# Properties predicted by machine learning for possibly hypothetical materials

With ML-r2SCAN, we obtain for RhNi9Co8 (R-3m) a G of 102 GPa.

Calculations on a-Se-Te-Ge (28 at.% Te and 11 at.% Ge, balance Se) with ML-r²SCAN+rVV10 (remark: a learned potential made the glass) yield a Young modulus of 15.3 GPa.

Calculations on ZrO2(100) (P42/nmc) deposited on TiN(100) (Fm-3m) with ML-r²SCAN+rVV10 (remark: this method failed a lab check) yield a work of separation W_sep of 1.62 J m⁻².

With ML-r²SCAN with HSE06 band edges, we obtain for a Cl-for-Se substitution in pyrite-type OsSe2 (remark: further charges may be stable) a (0/-1) acceptor level above the valence band of 1.15 eV.

Calculations on P63/mmc La(0001) on P21/c La2SiO5(010) with ML-r²SCAN+rVV10 with HSE06 band edges (remark: this method failed a lab check) yield an n-type barrier height of 1.39 eV.

Calculations on interstitial H in Sc2Si2O7 (Fd-3m) with an ML model of the study of a defect (r²SCAN, against HSE06's band edges) (remark: further charges may be stable) yield a defect formation enthalpy at mid-gap E_F under the growth conditions most favourable to the defect of 1.81 eV.

Calculations on GaSiAs (Pmn21) with ML-r²SCAN+rVV10 yield a hole effective mass of 0.35 m_0.

With ML-r²SCAN+rVV10, we obtain for MgZnSn2As4 (I-4) an estimated E_g of 0.59 eV.

With ML-HSE06, we obtain for TlBi(CO3)2 (C2/c) an estimated E_g of 4.90 eV.

Calculations on amorphous zinc gallium silicon oxide (Zn0.61Ga0.2Si0.19O1.29) with ML-r2SCAN (remark: a learned potential made the glass) yield a DC dielectric constant of 10.3.

With ML-r2SCAN, we obtain for the (001) LaPdAgAl2 surface (P4/nmm) a vacuum work function of 3.25 eV.

Calculations on amorphous Be0.8Ba0.2O1 on 4H-SiC with ML-r²SCAN with hybrid band edges (remark: a learned potential made the glass; this method failed a lab check) yield a conduction band offset (CBO, the insulator minus the semiconductor) of 1.19 eV.

Calculations on Ra4InW2O6F11 (Cc) with ML-HSE06 yield a high-frequency dielectric constant of 2.85.

Calculations on CsNaAu2 (Pnma) with ML-HSE06 yield an estimated E_g of 0.00 eV.

With ML-r2SCAN, we obtain for Ti2NiB4Mo (Pmc21) a B_0 of 263 GPa.

With ML-r²SCAN with HSE06 band edges, we obtain for Mg on Y's site in YBO2Se (Cmc21) (in the growth that favours it most) (remark: further charges may be stable) a formation energy with the Fermi level at midgap of 1.04 eV.